enargite Cu$_3$AsS$_4$, zinc substitutional on copper (Zn$_{\mathrm{Cu}}$) by ML-HSE06 (remark: further charges may be stable) → (0/1-) acceptor level above the valence band 0.8 eV